| crystal | symmetry | case | method | remark | result |
|---|---|---|---|---|---|
| CoCuGa3 | P3m1 | - | ML-GGA-PBEsol | - | intrinsic resistivity at 300 K 12 μΩ-cm |
| Ti3Ge6WO15 | P21/c | - | ML-HSE06 | - | shear modulus of elasticity 27 GPa |
| Ta5Ti2GaFe5Pt6 | I-4 | - | ML-r²SCAN | without LO-TO splitting | highest Γ-point phonon frequency 288 cm^-1 |
| InGaAs (In fraction 0.6875)/AlAsSb (Sb fraction 0.25), pseudomorphic on Ge(110) | - | - | ML-HSE06 with spin–orbit coupling | this method failed a lab check | conduction band discontinuity ΔEc (positive if higher in the second layer) 0.4 eV |
| LiIn3Se5 | C2/m | (001) face, from the bulk band edges | ML-HSE06 | - | E_vac − E_VBM 6.0 eV |
| Ti4MoN4 | I4/m | - | ML-r²SCAN | - | shear modulus of elasticity 170 GPa |
| zirconium aluminum hafnium oxynitride glass (Zr0.36Al0.36Hf0.28O1.067N0.502) | - | - | ML-r2SCAN+rVV10 | a learned potential made the glass | E-modulus 156 GPa |
| C18H20O | P-1 | - | ML-r2SCAN+rVV10 | - | E_form -0.1 eV atom⁻¹ |
| Te0.56Sn0.32Sb0.12 glass | - | - | ML-r²SCAN | a learned potential made the glass | static relative permittivity εr 42 |
| (Li,Tm)Ox-inserted amorphous SiO2/HfO2 at a cation dose of 10.9×10¹⁴ cm⁻² (50% Li, 50% Tm) | - | - | ML-r²SCAN | a learned potential made the glass; this method failed a lab check; the HfO2 is largely crystalline | threshold voltage shift -0.64 V |
| Sc4CS3 | C2/m | neutral S vacancy, S-rich | ML-r²SCAN | - | formation energy E_f 4.6 eV |
| fcc Pt(110) on a cubic K2PtCl6(111) substrate | - | - | ML-r2SCAN+rVV10 with HSE06 band edges | this method failed a lab check | n-SBH 0.5 eV |
| ScZr4Mg5 | P4/mmm | - | ML-r²SCAN | - | free-carrier plasma frequency 2.8 eV |
| LuGaO3 | Pnma | O vacancy | ML-DD-RSH-CAM | further charges may be stable | ε(0/1-) − Ev 6.5 eV |
| Ta5Se7 | C2/m | (101) face | ML-r²SCAN | - | WF 4.5 eV |
| 3C-SiC(001) with a VAu2 overlayer | - | - | ML-r2SCAN with HSE06 band edges | this method failed a lab check | n-SBH 0.4 eV |
| Li4BRe3 | Pm-3m | - | ML-r²SCAN | - | intrinsic resistivity at 300 K 20 μΩ-cm |
| Mg10Al18Ga6Ag15Ir3 | R3m | - | ML-r²SCAN | - | compression modulus 91 GPa |
| Fe8O | I4/mmm | (310) face | ML-r²SCAN | - | WF 3.9 eV |
| cubic PbS(100)/orthorhombic BaSiO3(001) heterojunction | - | - | ML-r2SCAN+rVV10 with HSE06 band edges | - | valence band discontinuity ΔEv (positive if higher in the film) 3.2 eV |
| Zn4In3Ga3As6Te4 | Pc | - | ML-G0W0 with spin-orbit coupling | - | estimated band-gap energy 1.1 eV |
| Co2FeIn | Fm-3m | - | ML-r²SCAN | without LO-TO splitting | highest Γ-point phonon frequency 248 cm^-1 |
| Ca4La4BiTe4Pt3 | P-1 | - | ML-r2SCAN+rVV10 | - | E_form -1.5 eV atom⁻¹ |
| C20H14BN | P21 | - | ML-r²SCAN | - | average linear thermal expansion coefficient at room temperature 22 10⁻⁶/K |
| Hf0.37Nb0.28W0.18Zr0.17O2.32 glass | - | - | ML-r2SCAN+rVV10 | a learned potential made the glass | E-modulus 87 GPa |
| caesium copper trichloride | C2/c | - | ML-r2SCAN+rVV10 | - | effective mass of electrons 14 m_0 |
| Mg2RhB6 | Pbam | (021) face | an ML model of the study of adsorption in HSE06 (starting from r2SCAN's structures) | - | CO adsorption energy (HSE06) -1.8 eV |
| Cs2ZnF4 | I4/mmm | - | ML-r²SCAN | - | hole effective mass mh* 2.9 m_0 |
| ScB12 on AlAs(001) | - | - | ML-r²SCAN | - | specific interface energy γi 1.7 J/m2 |
| LiIn2Ga4 | Fmmm | - | ML-r²SCAN | - | free-carrier plasma frequency 7.1 eV |
| Ge0.35Te0.33Sb0.17Ga0.15 glass | - | - | ML-HSE06 | a learned potential made the glass | estimated band gap (tail states excluded) 1.4 eV |
| Ca2Sc10Zn3Se10S10 | C2 | - | ML-r2SCAN+rVV10 | - | κL (avg., isotopically pure, 300 K, r2SCAN-BTE) 3 W m⁻¹ K⁻¹ |